* YNb2Ru3 [P-3m1, #164], (21-32) surface plane: ML-r2SCAN work function φ 3.5 eV
* La2GeSe [R-3m]: ML-r2SCAN+rVV10 estimated energy band gap 0.0 eV
* ErRh2Ge2 [I4/mmm, #139], (104) surface plane: ML-r2SCAN γ_surf 1.4 J/m^2
* InS [I-42m], (101) surface: ML-r2SCAN+rVV10 γ_surf 0.4 J/m^2
* KAg3Ge4Si3S12 [P-43n, #218]: ML-r2SCAN+rVV10 electron effective mass m* 1.0 mₑ
* La3Zr15GaSi14 [P31m, #157]: ML-r2SCAN ρ(300 K) 61 μΩ-cm
* BaScTlS4 [P4/nbm], Pb on Tl's site: ML-r2SCAN+rVV10 with HSE06 band edges (remark: further charges may be stable) (0/1+) thermodynamic transition level above the valence band edge 1.4 eV
* a-Sn0.39In0.34Sc0.15Y0.12O1.7: ML-r2SCAN (remark: a learned potential made the glass) low-frequency dielectric constant 16